Properties predicted by machine learning

With ML-r²SCAN, we obtain for the (110) surface plane of TiCoGe (Pnma, No. 62) a work function of 4.13 eV.